Task: estimate the ML-r²SCAN+rVV10 result for trigonal SnS2(0001) on cubic FeRh(110) (remark: this method failed a lab check).
Answer: work of separation 2.02 J/m^2

Task: estimate the ML-r²SCAN+rVV10 result for glassy Al0.74Zr0.17Hf0.06Si0.03O0.72N0.61 (remark: a learned potential made the glass).
Answer: E-modulus 176 GPa

Task: estimate the ML-DFT (r2SCAN) result for Ag2CdGeTe2S2 [No. 11].
Answer: direction-averaged phonon thermal conductivity of the isotopically pure crystal at room temperature from the Boltzmann transport equation with r2SCAN 0.51 W/m·K

Task: estimate the ML-r²SCAN+rVV10 result for the (10-11) face of Sc3AsSe7 [No. 146].
Answer: surface energy γ 0.41 J/m^2

Q: What does ML-HSEsol give for ZnInPSe [No. 160] (remark: without LO-TO splitting)?
A: The ω_max(Γ) is 324 cm-1.

Task: estimate the ML-r²SCAN+rVV10 result for cubic AlSb(110) on cubic GaAs(110) (remark: this method failed a lab check).
Answer: work of separation 0.97 J/m^2

Task: estimate the ML-DFT (r2SCAN) result for ScRh2Sn [No. 139].
Answer: ω_p 4.63 eV

Task: estimate the ML model of the study of a defect (r²SCAN+rVV10, against HSE06's band edges) result for interstitial Fe in Sc6ZnHg7Te8Se9 [P-1] (remark: further charges may be stable).
Answer: defect formation energy at mid-gap under the most favorable growth conditions 1.43 eV